Values estimated by a neural network for real and hypothetical materials (not calculations)

In<sub>29.9</sub>Si<sub>5.2</sub>Zn<sub>4.8</sub>O<sub>60.1</sub> glass
functional: ML-r²SCAN
remark: a learned potential made the glass
static dielectric constant: 14.3